Estimates, from a fitted model

For each compound: ML-estimated lattice thermal conductivity [W/mK]; ML-estimated characteristic Debye temperature [K]
TiGeRe2 | 9.1, 360
Sc3O | 8.1, 450
CuAs2 | 2.28, 300
Eu3Cr2Sb3P8 | 3.05, 280
SiGe0.39Sb2S0.61 | 2.39, 230
ScCo4As2 | 3.97, 370
Ca3GaSb3 | 1.29, 250
Ga0.16Cu2Ge0.84Se3 | 2.06, 240
Ta3SbSe6 | 2.70, 230
As5Rb3Ti | 0.75, 180
NiSi0.97Ge0.03 | 7.9, 490
SrFe2Ge2 | 4.36, 310
Ca3CrCd6Sb8 | 0.75, 190
CaTaMo | 9.0, 230
LiHoO2 | 4.81, 420
Cs3Ag3P2Se8 | 0.318, 140
La0.9Dy0.1Ag1.25As2 | 1.46, 260
Sr3FeAs3 | 1.72, 240
YbMg2As2 | 3.98, 310
Ge3Sc0.8Nb0.2 | 3.66, 400
Ba3GaSb3 | 0.81, 180
InNbTa | 7.4, 270
YbPtSi [P-62m] | 4.85, 230
Yb0.94Co3.9Ni0.1Al12.07 | 4.45, 530
Sr0.138Ba0.782Fe4Sb12.04 | 1.81, 290
Ag0.001Cu0.009Bi2Se3 | 0.91, 170
MgMn2As2 | 4.56, 300
Mg24Sc5 | 3.58, 390
Yb(YS2)2 | 2.75, 300
FeNiSb | 5.1, 320
MgAuP | 2.37, 250
NdNiSb | 3.52, 260